Predictions of a model fitted to DFT for real and hypothetical materials (not calculations):

ML-r2SCAN meta-GGA run on lithium thorium oxide (Li₂Th₃O₇) (space group No. 111) finished: F_vib(200 K) = 45.7 meV per atom
ML-r2SCAN+rVV10 run on barium cerium nitride (BaCe₅N₆) (space group No. 12) finished: mean imaginary part of the interband dielectric function from 800 to 2500 nm = 6.6